In place of calculations or measurements, all entries below give a machine-learned model's estimate of what the named method would yield. Some random noise has been added.

Next is an overlayer of NiAl (110) on ε-TaN-structured TaN (11-20) with 6.7e14 atoms/cm² of oxygen at the buried interface (remark: this method has passed no lab check, and failed one on pairs that react), where surrogate r2SCAN+rVV10 puts the interfacial work of separation at about 1.4 J/m².
Next is Sr on Cd's site next to interstitial Ti in zinc-blende CdTe (F-43m), where surrogate HSE06 puts the binding energy (positive if they attract) (between neutral defects) at 0.7 eV.
Here the E_b for neutral defects (energy cost of separating the pair) for a substitutional Mn impurity paired with a substitutional As impurity in diamond cubic silicon (Fd-3m) is given by surrogate HSE06 as about 2.1 eV.
This section concerns an extra nickel atom between lattice sites sitting between the Sc5Si3 (Mn5Si3 type) film and the SiGe (001) surface (remark: an idealized interface), whose interface segregation energy (referenced to the dopant inside the semiconductor, negative if the best interface site attracts it) in surrogate r²SCAN is -2.0 eV.
Checked the surrogate r²SCAN interfacial work of separation for TiSi-ended Ti5Si3 (10-11) covered first with fluorine at a coverage of 2/3 ML and then with AgMg (110) (remark: not checked against measurements) and got 1.0 J/m².
The surrogate r2SCAN+rVV10 value of the work of adhesion (energy per area to part the interface into relaxed surfaces, leaving the impurity where the energy is lower) for Ru (0001) on MoO2 (100) with 1.2e15 titanium atoms per square centimetre trapped beneath the film (remark: this method has passed no lab check, and failed one on pairs that react) is 4.11 J/m².
The surrogate r²SCAN value of the interface segregation energy for a single bismuth atom replacing Si where Sr meets Si (111) (remark: an idealized interface) is -1.23 eV.
For W on Ge's site next to interstitial Ta in diamond-cubic Ge (Fd-3m), surrogate HSE06 gives the binding energy Eb (positive if bound) for neutral pair from neutral constituents as 2.38 eV.
The pair binding energy for neutral pair from neutral constituents (isolated defects minus complex) that surrogate HSE06 assigns to Sr replacing Si complexed with Co in an interstitial position in zinc-blende Si0.5Ge0.5 (an ordered alloy) is 2.2 eV.
Turning to the complex formed when aluminum at an interstitial site joins a cluster of three S substituted next to a vacancy in Si, the surrogate HSE06 interstitial detachment energy (cost of moving the added interstitial far from the cluster, all species neutral) amounts to 2.7 eV.
For a system consisting of a single titanium interstitial located at the SiGe (001)/Hf5Ge3 boundary (remark: an idealized interface), the surrogate r²SCAN interface segregation energy (referenced to the dopant inside the semiconductor, negative if the best interface site attracts it) is -2.61 eV.
Within the surrogate r²SCAN approximation, the relaxed work of separation for Pt (111) on baddeleyite-structured ZrO2 (001) with zirconium impurities at 6.5e14 cm⁻² where the two meet (remark: not checked against measurements) takes the value 2.0 J/m².
Going by surrogate r²SCAN, the segregation energy (negative when the best interface site is more stable than a site inside the semiconductor) for an extra hydrogen atom between lattice sites located at the Si (001)/amorphous Al2Mg2O5 boundary (remark: an idealized interface; a learned potential made the glass) should be -0.61 eV.
Q: What is the surrogate HSE06 binding energy Eb (positive means attraction) for neutral pair from neutral constituents for a vanadium-on-Ti substitution paired with an O vacancy in anatase titanium dioxide (I41/amd, tetragonal)? A: 0.4 eV.
Q: What is the surrogate HSE06 pair binding energy (neutral defects, > 0 is attractive) for Re on Ge's site next to interstitial Mo in diamond-cubic Ge (Fd-3m)? A: 2.0 eV.
Note that the surrogate HSE06 capture energy (drop in energy on adding one neutral interstitial to the neutral cluster) for a single N4V defect in diamond-cubic Ge with the S_i defect attached is about 2.17 eV.
The table lists the surrogate r²SCAN separation energy per unit area (after relaxation, impurity kept on the side that minimizes the energy) for the Al (111)-on-MoSi2 (001) interface carrying magnesium impurities at 6.1e14 cm⁻² (remark: not checked against measurements) as 1.3 J/m².
In this work, the segregation energy per atom (most stable interface position minus a position inside the semiconductor) for the V3Si/Ge (001) heterointerface hosting beryllium substituting for Ge (remark: an idealized interface) at the surrogate r²SCAN level is -0.9 eV.
